Formula & Symmetry & Case & Method & Remark & Result \\
\hline
Mn9Ir & Amm2 & - & ML-DFT-r2SCAN & - & bulk modulus 94 GPa \\
SrAu2O4 & No. 88 & hydrogen substituting for oxygen (H_O) & ML-r2SCAN with HSE06 band edges & further charges may be stable & transition level above valence band (0/-1) 2.5 eV \\
In0.6875Al0.3125As0.375P0.625/AlGaAs (Al content 75%) heterojunction, strained to GaAs0.9375Sb0.0625 (001) & - & - & ML-HSE06 with spin–orbit coupling & this method failed a lab check & electron barrier from the first layer into the second 0.2 eV \\
TaAl3 on InGaAs2(110) & - & - & ML-DFT-r2SCAN & - & interface energy 1.2 J/m² \\
a-Si0.57Sb0.28Ge0.15 & - & - & ML-r2SCAN+rVV10 & a learned potential made the glass & density 4.4 g/cm³ \\
La2Rh4MgB4 & No. 69 & - & ML-DFT-r2SCAN & - & formation energy -0.7 eV/atom \\
tetragonal Ti5Si4 (100) on a rhombohedral BaNiF6 (11-20) substrate & - & - & ML-r2SCAN+rVV10 with HSE06 band edges & this method failed a lab check & electron barrier 0.5 eV \\
Hf3GeO8 & No. 215 & manganese interstitial defect (Mn_i) & an ML model of the study of a defect (r2SCAN, against HSE06's band edges) & further charges may be stable & defect's formation energy in mid-gap, under the growth that favours it 3.9 eV \\
a-Te0.7La0.3O1.85 & - & - & ML-r2SCAN with HSE06's shift & a learned potential made the glass; this method failed a lab check & estimated Tauc gap 3.8 eV \\
CoNiGa2 & No. 31 & (1 0 0) facet & ML-DFT-r2SCAN & - & surface energy 1.5 J/m2 \\
InGaAs2 (001) with a PtTe overlayer & - & - & ML-DFT-r2SCAN & - & interface energy 0.6 J/m² \\
NaH2PO4 & P21/c & - & ML-DFT-r2SCAN & - & electronic permittivity by r2SCAN 2.2 \\